Surrogate-model predictions

| Crystal | Symmetry | Case | Functional | Remark | Result |
|---|---|---|---|---|---|
| Hf1 O2 | Pca21, No. 29 | H interstitial adjacent to a Ti atom occupying a Hf lattice site | estimated hybrid DFT (HSE06) | shallow levels aren't counted | ε(0/+1) − E_v 3.44 eV |
| α-Al2O3 | R-3c, No. 167 | Y atom occupying an Al lattice site adjacent to a B atom occupying an Al lattice site | estimated hybrid DFT (HSE06) | shallow levels aren't counted | ε(0/+1) − E_v 1.08 eV |
| α-quartz GeO2 | P3121, No. 152 | interstitial Ge adjacent to an In atom occupying a Ge lattice site | ML-predicted hybrid DFT (HSE06) | shallow levels aren't counted | ε(−1/+1) − E_v 4.78 eV |
| monoclinic ZrO2 | P21/c | vacancy of O next to a vacancy of O | ML-hybrid DFT (HSE06) | shallow levels aren't counted | ε(−2/−1) − E_v 5.05 eV |
| 4H-SiC | - | vanadium atom occupying a Si lattice site adjacent to a Sr atom occupying a C lattice site | ML-estimated hybrid DFT (HSE06) | shallow levels aren't counted | ε(+2/+3) − E_v 0.56 eV |
| 2H-WSe2 | P63/mmc, No. 194 | Se vacancy defect adjacent to a Si atom occupying a W lattice site | ML-estimated hybrid DFT (HSE06) | shallow levels aren't counted | ε(−2/−1) − E_v 0.91 eV |
| diamond cubic Si | Fd-3m | N on Si's site next to interstitial Mn | ML-estimated hybrid DFT (HSE06) | shallow levels aren't counted | ε(0/+1) − E_v 0.54 eV |
| Ga1 In1 O4 Zn1 | P2/m, No. 10 | Sb atom occupying a Zn lattice site adjacent to a Mg atom occupying an In lattice site, ordered alloy | surrogate hybrid DFT (HSE06) | shallow levels aren't counted | ε(0/+1) − E_v 2.39 eV |
| hafnon (HfSiO4) | - | Ti atom occupying a Hf lattice site adjacent to a Be atom occupying a Hf lattice site | estimated hybrid DFT (HSE06) | shallow levels aren't counted | ε(+1/+2) − E_v 0.05 eV |
| α-quartz SiO2 | P3221 | interstitial N next to interstitial vanadium (V, which isn't a vacancy) | surrogate hybrid DFT (HSE06) | shallow levels aren't counted | ε(+1/+2) − E_v 1.21 eV |